Neural-network predictions for possibly hypothetical materials (not calculations).

junction between GaN and MgZnO (Mg content 37.5%) on a (0001) AlN substrate by ML-HSE06 + spin-orbit coupling (remark: this method failed a lab check) => band offset VBM(GaN) − VBM(Mg0.375Zn0.625O) 0.29 eV
hexagonal Mn2RhIr11Zn2B2 (P63mc), (10-10) slab by ML-DFT (r2SCAN) => E_surf 2.33 J m⁻²
Al2O3 with a V3Sn metal gate by ML-DFT (r2SCAN) (remark: a learned potential made the glass) => W_sep (unrelaxed) 0.81 J m⁻²
CoSi2 (110)/monolayer h-BN by ML-r²SCAN+rVV10 => Wad (unrelaxed) 0.32 J m⁻²
rhombohedral KNa2Ag3P2 (R-3m), point defect O_{P} by ML-r²SCAN with HSE06 band edges (remark: further charges may be stable) => (+1/0) donor level above the valence band 0.89 eV
tetragonal Ca5Sn2Bi (I4/m), point defect Pb_{Bi} by ML-hybrid DFT (HSE06) (remark: further charges may be stable) => (+1/0) donor level above the valence band 0.01 eV
SrSb2O6 (P-31m) by ML-DFT (r2SCAN) (remark: without LO-TO splitting) => ω_max(Γ) 674 cm-1
monoclinic N10H14S2 (C2/c) by ML-r²SCAN+rVV10 => valence-band hole effective mass 5.7 m₀
SrTi2In3 (P6/mmm) by ML-DFT (r2SCAN) => enthalpy of formation -0.28 eV atom⁻¹
CaTh(PO4)2 (P21) by ML-r²SCANh => optical permittivity ε_opt 2.99
a-As44Bi29S19Te8 by ML-r²SCAN+rVV10 (remark: a learned potential made the glass) => formation energy -0.05 eV atom⁻¹
Zr51Ni24Cu19W6 metallic glass by ML-DFT (r2SCAN) (remark: a learned potential made the glass) => formation energy -0.10 eV atom⁻¹
triclinic C6H16F2N2O6SU (P-1) by ML-r²SCAN+rVV10 => average electron effective mass 48 m₀
monoclinic C2H10N2O8P2Mg2 (C2/c) by ML-r²SCAN+rVV10 => average electron effective mass 0.66 m₀
tetragonal MoPd15Si4 (P4/mmm), (001) slab by ML-DFT (r2SCAN) => E_surf 1.60 J m⁻²
orthorhombic CdSnAsP (I212121), point defect Al_{Sn} by ML-hybrid DFT (HSE06) (remark: further charges may be stable) => (0/-1) acceptor level above the valence band 0.02 eV
orthorhombic K3NdSe3 (Pnma) by ML-r²SCAN+rVV10 => enthalpy of formation -1.68 eV atom⁻¹
orthorhombic Ba18Y3Ag8P3Pd6 (Pnnm) by ML-DFT (r2SCAN) => enthalpy of formation -0.55 eV atom⁻¹
CdSe (0001) contacted by CrB by ML-DFT (r2SCAN) => energy per unit interface area 2.02 J m⁻²
cubic IrCaSb (P213) by ML-r²SCAN+rVV10 => modulus of rigidity (G) 18.0 GPa
trigonal CaZn2P2 (P-3m1), (10-12) slab, from the bulk band edges by ML-hybrid DFT (HSE06) => valence band maximum below the vacuum level 4.34 eV
rhombohedral Sr2Mg3Sc2UO11 (R3m) by ML-hybrid DFT (HSE06) => estimated E_gap 3.74 eV
amorphous Ta2O5/Lu2O3-doped TiO2 (12.7 mol% Ta2O5 and 2.9 mol% Lu2O3) by ML-DFT (r2SCAN) (remark: a learned potential made the glass) => zero-frequency dielectric constant 26.9
rhombohedral BaIn2P2 (R-3m), (0001) slab, from the bulk band edges by ML-hybrid DFT (HSE06) => valence band maximum below the vacuum level 4.12 eV
Sr5Nb3O12Cl (P63/m), O vacancy by ML-r²SCAN with HSE06 band edges (remark: further charges may be stable) => (+1/0) donor level above the valence band 3.93 eV
monoclinic NaCaSnBrCl4 (Cm) by ML-r²SCAN+rVV10 => valence-band hole effective mass 0.65 m₀
Pb (001) on top of OsO2 (110) (rutile type) by ML-r²SCAN+rVV10 (remark: this method failed a lab check) => ideal work of separation 1.52 J m⁻²
BaPdTeO6 (P312), C on Te's site by ML-hybrid DFT (HSE06) (remark: further charges may be stable) => (0/-1) acceptor level above the valence band 1.63 eV
VTe2/monolayer PdS2 by ML-r²SCAN+rVV10 with HSE06 band edges (remark: this method failed a lab check) => Ec − EF at the interface 0.89 eV
SrZr0.5Sn0.5O3/Sr0.5Pb0.5Hf0.75Ti0.25O3 on Sr0.5Pb0.5Hf0.75Ti0.25O3(001) by an ML model of a dielectric-dependent hybrid + spin-orbit coupling (remark: this method failed a lab check) => band offset CBM(Sr0.5Pb0.5Hf0.75Ti0.25O3) − CBM(SrZr0.5Sn0.5O3) -1.75 eV
cubic ZnGe (Pm-3m), (110) slab by an ML model of the study of adsorption in HSE06+D4 (starting from r²SCAN+rVV10's structures) => carbon adsorption energy E_ads at the HSE06-D4 level 3.97 eV
Ge (111) contacted by NbGe2 by ML-DFT (r2SCAN) => energy per unit interface area 1.29 J m⁻²